Estimates from a network trained on simulations for materials that may not exist (not simulated directly)

Q: What does ML-DFT-r2SCAN give for the (111) surface plane of SnTiHf14O32 (Fm-3m)?
A: The surface energy is 1.19 J/m2.